Q: What does ML-r2SCAN+rVV10 give for amorphous Ni59Zr41 oxide (remark: a learned potential made the glass)?
A: The ΔE_form is -2.72 eV/atom.

Q: What does ML-RPBE give for a Fe2CoNi(210) slab (space group Fm-3m, No. 225)?
A: The RPBE-calculated adsorption energy E_ads for CH3 is 0.59 eV.

Task: estimate the ML-r2SCAN+rVV10 result for bilayer AgTe2Br (remark: this method failed a lab check).
Answer: work of adhesion 0.343 J/m²

Q: What does ML-r2SCAN give for neutral V_Zn in ScZn2GaGe3 (space group P4mm, No. 99) (Zn-rich)?
A: The E_form is 0.21 eV.

Task: estimate the ML-r2SCAN result for Ba9Ca17MnO27 (space group P3m1, No. 156).
Answer: valence-band hole effective mass 20.8 mₑ

Task: estimate the ML-r2SCAN with hybrid band edges result for a 1L-WSe2 channel with an amorphous Zr0.8Y0.2O1.9 dielectric (remark: a learned potential made the glass; this method failed a lab check).
Answer: electron tunneling barrier 1.45 eV

Task: estimate the ML-r2SCAN+rVV10 with HSE06 band edges result for the Ti2InN(0001)/LaSb5O12(10-14) interface (remark: this method failed a lab check).
Answer: electron barrier height 1.04 eV

Task: estimate the ML-r2SCAN with hybrid band edges result for a Ge channel with an amorphous B0.6Ta0.4O1.9 dielectric (remark: a learned potential made the glass; this method failed a lab check).
Answer: electron tunneling barrier 2.13 eV

Q: What does ML-r2SCAN give for Ti3PbC (space group F-43m, No. 216)?
A: The estimated bandgap is 0.00 eV.

Task: estimate the ML model of a dielectric-dependent hybrid + SOC result for the junction between BiScO3 and Ba0.5Pb0.5TiO3, (001) orientation, at the in-plane lattice constant of Ba0.5Pb0.5TiO3 (remark: this method failed a lab check).
Answer: barrier height for holes going from BiScO3 to Ba0.5Pb0.5TiO3 0.05 eV

Q: What does ML-r2SCAN+rVV10 give for Pt5TeSe3 (space group P3m1, No. 156) (remark: without LO-TO splitting)?
A: The highest Γ-point phonon frequency is 243 cm⁻¹.

Q: What does ML-r2SCAN+rVV10 give for neutral V_Te in TlBi3Te2 (space group Immm, No. 71) (Te-rich)?
A: The E_form is 1.56 eV.

Task: estimate the ML-r2SCAN+rVV10 result for 1L-GeSe supported on AuIn2(111).
Answer: work of separation without relaxation 0.65 J/m²

Task: estimate the ML-r2SCAN result for Ti3AlRh2 (space group P4_2/mnm, No. 136).
Answer: K0 168 GPa

Task: estimate the ML-r2SCAN+rVV10 result for Nb-terminated NbB2(0001) (aluminium diboride type) with an Ag(111) overlayer (remark: this method failed a lab check).
Answer: interfacial work of separation 3.26 J/m²

Task: estimate the ML-r2SCAN, quasi-harmonic to first order result for TiVGaAs (space group P-3m1, No. 164).
Answer: r2SCAN-calculated average linear thermal expansivity at T = 300 K 10.0 ppm/°C

Q: What does ML-HSE06 give for Mg4HgZn4S9 (space group P3m1, No. 156)?
A: The estimated bandgap is 2.50 eV.

Q: What does ML-r2SCAN give for PrRhGe3 (space group I4mm, No. 107)?
A: The elastic shear modulus is 48.2 GPa.

Task: estimate the ML-HSE06 + SOC result for the junction between In0.375Al0.625P0.9375Sb0.0625 and In0.5Ga0.5As0.125P0.875, (110) orientation, at the in-plane lattice constant of GaAs (remark: this method failed a lab check).
Answer: barrier height for electrons going from In0.375Al0.625P0.9375Sb0.0625 to In0.5Ga0.5As0.125P0.875 0.03 eV

Task: estimate the ML-r2SCAN+U result for neutral V_O in FeSeO4 (space group Pnma, No. 62) (O-rich).
Answer: E_form 1.23 eV

Q: What does ML-r2SCAN+rVV10 with HSE06 band edges give for P-3m1 ZrS2(0001) on Cmce Ba2PdF6(100), fit 2?
A: The barrier height for holes going from ZrS2 to Ba2PdF6 is 1.05 eV.

Task: estimate the ML-r2SCAN result for 63TiO2-37PbO glass (mol%) (remark: a learned potential made the glass).
Answer: zero-frequency dielectric constant 28.5

Task: estimate the ML-r2SCAN+rVV10 with HSE06 band edges result for the HgCdTe2(100) [zincblende (110)]/BeTe(110) interface, coincidence cell 2.
Answer: barrier height for holes going from HgCdTe2 to BeTe 0.09 eV

Task: estimate the ML-r2SCAN with HSE06 band edges result for In_i in InAlWO6 (space group P-31c, No. 163) (remark: further charges may be stable).
Answer: (+1/0) defect level above the top of the valence band 3.72 eV